Approximate values from a learned model for real and hypothetical materials

We ran ML-r²SCAN on ZnCuSr<sub>2</sub>O<sub>2</sub>Se<sub>2</sub> (P3m1) (at 300 K) and found that its heat-capacity-weighted relative anharmonic linewidth (% of phonon frequency) is 2.02. We ran ML-r2SCAN+U on MnCaNa<sub>2</sub>O<sub>4</sub> (P2/m) (at 300 K) and found that its heat-capacity-weighted relative anharmonic linewidth (% of phonon frequency) is 1.91. We ran ML-r²SCAN on ZrO<sub>6</sub>S (Pnma) (at 300 K) and found that its heat-capacity-weighted relative anharmonic linewidth (% of phonon frequency) is 7.70. We ran ML-r²SCAN on Zn<sub>2</sub>CuBa<sub>2</sub>As<sub>3</sub> (P6<sub>3</sub>/mmc) (at 300 K) and found that its heat-capacity-weighted relative anharmonic linewidth (% of phonon frequency) is 1.96. When MgMnAlSiO6 (Cm) (at 300 K) is calculated with ML-r²SCAN, the heat-capacity-weighted relative anharmonic linewidth (% of phonon frequency) is 1.61. When Ga<sub>2</sub>H<sub>3</sub>P<sub>3</sub>O<sub>9</sub> (P6<sub>3</sub>/m) (at 300 K) is calculated with ML-r²SCAN, the heat-capacity-weighted relative anharmonic linewidth (% of phonon frequency) is 2.87. When V<sub>2</sub>Cu<sub>5</sub>NaS<sub>8</sub> (P-42m) (at 300 K) is calculated with ML-r²SCAN, the heat-capacity-weighted relative anharmonic linewidth (% of phonon frequency) is 2.46. When SnMg<sub>3</sub>CaTe<sub>5</sub> (Fdd2) (at 300 K) is calculated with ML-r2SCAN+rVV10, the heat-capacity-weighted relative anharmonic linewidth (% of phonon frequency) is 3.87. We ran ML-r2SCAN+rVV10 on ordered Mg<sub>0.5</sub>Zn<sub>0.5</sub>Se (Pmn2<sub>1</sub>) (at 300 K) and found that its heat-capacity-weighted relative anharmonic linewidth (% of phonon frequency) is 0.82. We ran ML-r2SCAN+U on SrMn4Ge2O13 (P3m1) (at 300 K) and found that its heat-capacity-weighted relative anharmonic linewidth (% of phonon frequency) is 0.93. We ran ML-r2SCAN+rVV10 on Cs2BaThS4 (P2/m) (at 300 K) and found that its heat-capacity-weighted relative anharmonic linewidth (% of phonon frequency) is 2.48. We ran ML-r2SCAN+rVV10 on HfSeS (P63mc) (at 300 K) and found that its heat-capacity-weighted relative anharmonic linewidth (% of phonon frequency) is 2.31. When KNaSeS (P1) (at 300 K) is calculated with ML-r2SCAN+rVV10, the heat-capacity-weighted relative anharmonic linewidth (% of phonon frequency) is 5.14. We ran ML-r²SCAN on BaLi<sub>2</sub>SiO<sub>4</sub> (P2<sub>1</sub>/c) (at 300 K) and found that its heat-capacity-weighted relative anharmonic linewidth (% of phonon frequency) is 3.29. We ran ML-r²SCAN on Hf<sub>3</sub>TiGe<sub>3</sub>PbO<sub>16</sub> (Cm) (at 300 K) and found that its heat-capacity-weighted relative anharmonic linewidth (% of phonon frequency) is 2.12. We ran ML-r2SCAN+rVV10 on ZnTl<sub>2</sub>GeTe<sub>4</sub> (I-42m) (at 300 K) and found that its heat-capacity-weighted relative anharmonic linewidth (% of phonon frequency) is 6.61. We ran ML-r²SCAN on Mg2C (Fm-3m) (at 300 K) and found that its heat-capacity-weighted relative anharmonic linewidth (% of phonon frequency) is 1.44. We ran ML-r2SCAN+rVV10 on Ga<sub>2</sub>Hg<sub>2</sub>Te<sub>2</sub>S<sub>3</sub> (P-3m1) (at 300 K) and found that its heat-capacity-weighted relative anharmonic linewidth (% of phonon frequency) is 5.22. We ran ML-r²SCAN on Ru<sub>2</sub>Ba<sub>2</sub>O<sub>7</sub> (Ima2) (at 300 K) and found that its heat-capacity-weighted relative anharmonic linewidth (% of phonon frequency) is 4.22. We ran ML-r²SCAN on SnZn<sub>2</sub>Al<sub>2</sub>P<sub>2</sub>S<sub>7</sub> (P-1) (at 300 K) and found that its heat-capacity-weighted relative anharmonic linewidth (% of phonon frequency) is 2.83. When CoSO4·H2O (C2/c) (at 300 K) is calculated with ML-r2SCAN+U, the heat-capacity-weighted relative anharmonic linewidth (% of phonon frequency) is 4.70. We ran ML-r2SCAN+rVV10 on K2CoS2 (Ibam) (at 300 K) and found that its heat-capacity-weighted relative anharmonic linewidth (% of phonon frequency) is 2.75. When Ca3YPN2 (P21/m) (at 300 K) is calculated with ML-r²SCAN, the heat-capacity-weighted relative anharmonic linewidth (% of phonon frequency) is 2.62. When GaYBa<sub>2</sub>S<sub>5</sub> (Cmc2<sub>1</sub>) (at 300 K) is calculated with ML-r²SCAN, the heat-capacity-weighted relative anharmonic linewidth (% of phonon frequency) is 1.66. When IrHg<sub>2</sub>MgNaS<sub>5</sub> (Cmc2<sub>1</sub>) (at 300 K) is calculated with ML-r²SCAN, the heat-capacity-weighted relative anharmonic linewidth (% of phonon frequency) is 4.57. We ran ML-r²SCAN on BiB<sub>5</sub>O<sub>10</sub>H<sub>2</sub> (C2) (at 300 K) and found that its heat-capacity-weighted relative anharmonic linewidth (% of phonon frequency) is 1.96. We ran ML-r²SCAN on BiAuF<sub>6</sub> (R-3) (at 300 K) and found that its heat-capacity-weighted relative anharmonic linewidth (% of phonon frequency) is 7.90. When SnCdRb<sub>2</sub>S<sub>4</sub> (Pmn2<sub>1</sub>) (at 300 K) is calculated with ML-r²SCAN, the heat-capacity-weighted relative anharmonic linewidth (% of phonon frequency) is 3.92. When pyrochlore Zr<sub>2</sub>Nd<sub>2</sub>O<sub>7</sub> (at 300 K) is calculated with ML-r²SCAN, the heat-capacity-weighted relative anharmonic linewidth (% of phonon frequency) is 6.71. When ABW-type AlCsSiO<sub>4</sub> (at 300 K) is calculated with ML-r²SCAN, the heat-capacity-weighted relative anharmonic linewidth (% of phonon frequency) is 4.66. When ordered Ga<sub>1.125</sub>Al<sub>0.875</sub>O<sub>3</sub> (Fdd2) (at 300 K) is calculated with ML-r²SCAN, the heat-capacity-weighted relative anharmonic linewidth (% of phonon frequency) is 1.46. When Sn<sub>2</sub>Ag<sub>4</sub>Ga<sub>2</sub>Zn<sub>2</sub>Te<sub>11</sub> (Pmma) (at 300 K) is calculated with ML-r2SCAN+rVV10, the heat-capacity-weighted relative anharmonic linewidth (% of phonon frequency) is 4.29.